Estimates from a network trained on simulations for real and hypothetical materials (not first-principles results)

## bismuth aluminum oxide glass (Bi0.68Al0.32O1.5)
ML-r²SCAN with HSE06's shift results
remark: a learned potential made the glass; this method failed a lab check
estimated band gap energy by the Tauc method: 3.31 eV

## Cr3Pt on amorphous ZrO2 with 4.5 O/nm² between them
ML-DFT-r2SCAN results
remark: a learned potential made the glass
work per unit area to separate the interface without relaxation: 2.97 J m⁻²

## In0.4375Al0.5625As0.4375Sb0.5625/GaSb heterojunction, coherently strained to (110)-oriented InP
ML-HSE06 + SOC results
remark: this method failed a lab check
valence-band edge of In0.4375Al0.5625As0.4375Sb0.5625 above that of GaSb: -0.50 eV

## In0.5Ga0.5As0.4375Sb0.5625/Al0.25Ga0.75Sb on In0.5Al0.5As(001)
ML-HSE06 + SOC results
remark: this method failed a lab check
valence-band edge of In0.5Ga0.5As0.4375Sb0.5625 above that of Al0.25Ga0.75Sb: -0.11 eV

## amorphous Si42S38Te20
ML-DFT-r2SCAN results
remark: a learned potential made the glass
total dielectric constant (electronic + ionic): 6.92

## CuGa5Sc6 (Cmmm)
ML-DFT-r2SCAN results
bulk elastic modulus: 86 GPa

## trigonal La2O3(01-11)/trigonal Te(10-10) stack
ML-r²SCAN+rVV10 with HSE06 band edges results
valence-band edge of La2O3 above that of Te: -1.96 eV

## cubic Ir(100) deposited on orthorhombic FeAl3Si2(110)
ML-r²SCAN+rVV10 results
remark: this method failed a lab check
work of separation: 5.72 J m⁻²

## CaGa2O7Si (Imma), calcium vacancy hopping, ion charge: 2, path: the easiest
ML-HSE06 on a learned potential's paths results
E_m: 1.81 eV

## ZnMn4S5 (I-4m2), Zn vacancy, in the growth that favours it most
ML-r²SCAN with HSE06 band edges results
remark: further charges may be stable
formation energy for E_F in the middle of the band gap: 0.91 eV

## Al6Cu6Ir3Pt5 (P2_1)
ML-DFT-r2SCAN results
bulk elastic modulus: 202 GPa

## Na in Al at 900 K
ML-DFT-r2SCAN results
grain-boundary segregation free energy ΔG_seg: -0.76 eV

## VN(100)/single-layer MoS2 contact
ML-r²SCAN+rVV10 results
energy per unit area to separate the interface into unrelaxed slabs: 0.68 J m⁻²

## Bi3Li4Zn (I4/mmm)
ML-DFT-PBEsol results
E_f: -0.33 eV atom⁻¹

## germanium tantalum oxide glass (Ta/(Ge+Ta) = 0.14)
an ML model of a learned potential results
volumetric mass density: 3.74 g/cm^3

## Rh2Ge5 (P4/mbm)
ML-DFT-PBEsol results
resistivity ρ at 300 K: 52 μΩ-cm